Q: What does ML-r²SCAN and r²SCAN+rVV10 give for trigonal BaY2Hf4Se4S8 [P-3m1]?
A: The electronic permittivity is 6.49.

Q: What does ML-r2SCAN give for monoclinic beryllium metaphosphate [C2/m]?
A: The electronic permittivity by r2SCAN is 2.43.

Task: estimate the ML-r²SCANh result for monoclinic radium molybdenum oxide RaMo3O10 [P2_1/c].
Answer: electronic permittivity 4.16

Task: estimate the ML-r2SCAN result for Y2Ge3N6 [Fdd2].
Answer: electronic permittivity by r2SCAN 5.63

Task: estimate the ML-r2SCAN result for cubic sodium yttrium selenide NaYSe2 [Fd-3m].
Answer: electronic permittivity 5.47

Task: estimate the ML-HSE06 result for hexagonal La14Cu14TePb3O41 [P6_5].
Answer: electronic permittivity 5.24

Q: What does ML-r2SCAN give for tetragonal KSr2V4Si2N11 [P4bm]?
A: The electronic permittivity by r2SCAN is 6.88.

Q: What does ML-r2SCAN give for orthorhombic Mg3S2Se [Cmc2_1]?
A: The electronic permittivity by r2SCAN is 3.92.

Task: estimate the ML-HSE06 result for orthorhombic Ba4InSbO8 [Cmmm].
Answer: electronic permittivity 3.80

Q: What does ML-r2SCAN give for triclinic magnesium beryllium indium selenide Mg7Be8InSe16 [P1]?
A: The electronic permittivity by r2SCAN is 5.54.

Q: What does ML-PBEsol+U give for NiAl2O4 [Pnma]?
A: The electronic permittivity is 4.01.

Task: estimate the ML-r²SCAN and HSE06 result for orthorhombic calcium tantalum oxide Ca2TaO4 [Pbam].
Answer: electronic permittivity 4.02